Machine-learning estimates, not calculations

ML-estimated HSE06 predicts that Zn on Y's site next to interstitial Cu in bixbyite Y2O3 (remark: shallow levels aren't counted) has a distance of the 0/-2 level below the conduction band of 0.8 eV. estimated HSE06 gives lanthanum at a hafnium site next to interstitial chromium in HfO2 (Pca21) (remark: shallow levels aren't counted) a 0/-1 transition level relative to the CBM (downward) of 2.09 eV. ML-HSE06 gives C on O's site next to Cl on O's site in rock-salt MgO (remark: shallow levels aren't counted) a +3/+1 level below the conduction band minimum of 4.65 eV. ML-estimated HSE06 predicts that a complex of substitutional F on the C site and one C atom in an interstitial position at nearest-neighbour separation in 4H-SiC (remark: shallow levels aren't counted) has a charge transition level (+1/0) below the conduction band minimum of 0.95 eV. surrogate HSE06 predicts that a nearest-neighbor pair of strontium on the aluminum site and germanium in place of one aluminum atom in α-Al2O3 (R-3c) (remark: shallow levels aren't counted) has a -2/-4 transition level relative to the CBM (downward) of 0.11 eV. ML-HSE06 gives the 1NN complex of the Ba-on-Zr substitution with substitutional Y on the Zr site in zircon, ZrSiO4 (remark: shallow levels aren't counted) a transition level below conduction band (+1/0) of 6.19 eV. estimated HSE06 predicts that a vacancy left by a missing Ce atom and interstitial H side by side in fluorite CeO2 (remark: shallow levels aren't counted) has a transition level below conduction band (+1/0) of 2.45 eV. surrogate HSE06 predicts that an empty Ca lattice site and substitutional Cu on the Ca site side by side in fluorite CaF2 (remark: shallow levels aren't counted) has a E_C − ε(-3/-5) of 0.01 eV. estimated HSE06 gives the Cr interstitial paired with substitutional Se on the O site at nearest-neighbour distance in rutile TiO2 (remark: shallow levels aren't counted) a transition level below conduction band (+3/+2) of 1.76 eV. ML-HSE06 predicts that P on O's site next to interstitial La in hexagonal La2O3 (remark: shallow levels aren't counted) has a +4/+2 level below the conduction band minimum of 3.04 eV. ML-estimated HSE06 gives Cl at a site normally held by N next to one Sc atom in place of a host Al atom in wurtzite AlN (remark: shallow levels aren't counted) a +1/0 level below the conduction band minimum of 0.82 eV. ML-HSE06 gives interstitial vanadium complexed with interstitial cobalt in diamond cubic silicon (remark: shallow levels aren't counted) an E_CBM - E(+/0) of 0.39 eV. estimated HSE06 predicts that the nearest-neighbour configuration of Ba at a site normally held by Zn and one N atom in an interstitial position in zinc-blende ZnSe (F-43m) (remark: shallow levels aren't counted) has a E_C − ε(0/-1) of 1.35 eV. surrogate HSE06 predicts that the O_i defect and an interstitial C atom on neighbouring sites in bixbyite In2O3 (remark: shallow levels aren't counted) has a depth of the +4/+2 level below the CBM of 1.73 eV. ML-predicted HSE06 gives Si on Zr's site next to interstitial H in monoclinic ZrO2 (remark: shallow levels aren't counted) a E_C − ε(+1/-1) of 1.6 eV.